Estimates only: a machine-learned model predicted what each named method would give, and no value below is a calculation or measurement. Some random noise has been added.

We consider the Ag–Co complex (Ag_Sc–Co_i) in C-type Sc2O3, for which the ML-estimated HSE06 association energy for neutral defects (positive means attraction) is 5.5 eV.
Within the ML-estimated r²SCAN approximation, the minimum segregation energy (interface minus semiconductor interior, at the most favourable site) for antimony at a site normally held by Si in the interfacial region of V₃Ge/Si (001) (remark: an idealized interface) takes the value -0.8 eV.
For the bulk-to-interface transfer energy (dopant energy at the best interface site minus that in the semiconductor) for the TaRh₃ (relaxed from COD 1537859)/Si (110) heterointerface hosting interstitial sulfur (remark: an idealized interface), the ML-estimated r²SCAN value is about -1.4 eV.
System: a substitutional beryllium atom at the interface of Bi on Si (001) (remark: an idealized interface); functional: ML-estimated r²SCAN; interface segregation energy (referenced to the dopant inside the semiconductor, negative if the best interface site attracts it): -1.13 eV.
Here the segregation energy (best interface site versus semiconductor bulk, negative values favour pile-up) for the Ga_Si substitutional defect at the interface of SiGe (110) with an overlayer of Mo₃Ge (A15) (remark: an idealized interface) is given by ML-estimated r²SCAN as -0.2 eV.
The ML-estimated r²SCAN number for the segregation energy of a single zinc atom replacing Si at the junction of amorphous Al₂O₃ and Si₃Ge (001) (remark: an idealized interface; a learned potential made the glass) is about -0.1 eV.
Here the segregation energy (best interface site versus semiconductor bulk, negative values favour pile-up) for interstitial lithium at the interface between Al and Si (111) (remark: an idealized interface) is given by ML-estimated r²SCAN as -0.8 eV.
For Sb (0001) on B-terminated HfB₂ (0001) with 9.8 atoms/nm² of nitrogen between them (remark: not checked against measurements), we find the ML-estimated r²SCAN relaxed separation energy per unit area to be about 0.1 J/m^2.
The table lists the ML-estimated HSE06 attachment energy (one extra neutral interstitial joining a neutral cluster, positive if bound) for the nitrogen interstitial trapped by the vacancy-centred Si2V cluster in diamond-cubic germanium (Fd-3m, cubic) as 4.3 eV.
When a H interstitial defect paired with a substitutional Cl impurity at the F site in cubic CaF2 (calcium fluoride) (Fm-3m) is treated with ML-estimated HSE06, the binding energy E_b (positive if bound) for neutral defects is 0.3 eV.
